# Properties predicted by machine learning (not first-principles results)

## Hg$_{2}$WO$_{3}$(TeO$_{3}$) [#57]
ML-r²SCAN shifted to the HSE06 gap results
birefringence at a wavelength of 589 nm: 0.27

## MnVF$_{6}$ [#2]
ML-r²SCAN+U shifted to the HSE06 gap results
birefringence at a wavelength of 589 nm: 0.28

## Na$_{4}$Ni$_{2}$(Sb$_{2}$O$_{7}$)F$_{6}$ [#13]
ML-r²SCAN+U shifted to the HSE06 gap results
birefringence at a wavelength of 589 nm: 0.40

## LiZnSb [#129]
ML-r²SCAN shifted to the HSE06 gap results
birefringence at a wavelength of 589 nm: 0.238